- CaAl5In4Ga3Cu2 [C2/m]: ML-r²SCAN electronic density of states at the Fermi level N(E_F) 0.340 per eV per atom
- ZnZr5 [C2/m]: ML-r²SCAN D_calc 6.65 g/cm^3
- TiSrN2 [R-3m]: ML-r²SCAN average phonon frequency 315 cm-1
- In3AsTe3 [Cm]: ML-r²SCAN + SOC conduction band spin splitting parameter α_c 0.8625 eV Å
- Zn2Mg3Rb4K10Cs6Sb10 [P21]: ML-HSE06 estimated minimum vertical band gap in the presence of SOC 1.45 eV
- Pt6Ag5Ge [P4/mmm]: ML-r²SCAN ε_2^inter(0.5 eV) 58
- Au2Cr4O11 [C2/c]: ML-r²SCAN r²SCAN energy gap without spin-orbit interaction 0.65 eV
- Cu4ZrLa2Ge3 [P-4m2]: ML-r²SCAN ε_2^inter(3 eV) 13.0
- AgIrAsO6 [P-31c]: ML-r²SCAN characteristic Debye temperature Θ 313 K
- Pd3Sc [Pnma]: ML-r²SCAN (remark: probably metallic, and in good metals electrons carry most of the heat) minimum lattice thermal conductivity κ_min 0.85 W/(m K)
- Ti4Ga4Co5 [I4/m]: ML-r²SCAN root-mean-square Fermi velocity 2.37 ×10⁵ m/s
- Ni2MnO4 [Imma]: ML-r²SCANh lowest energy among non-FM spin configurations, referenced to FM -49 meV per magnetic atom
- BaCu5Ga7 [Imm2]: ML-r²SCAN reflectivity at 650 nm 69.9 %
- Pd11Ir2 [Pmmm]: ML-r²SCAN stiffness coefficient c44 86.2 GPa
- V5PB2 [I4/mcm]: ML-r²SCAN characteristic Debye temperature Θ 870 K
- PtNb2 [P4/nmm]: ML-r²SCAN ρλ product along the best axis 8.3 ×10⁻¹⁶ Ω m²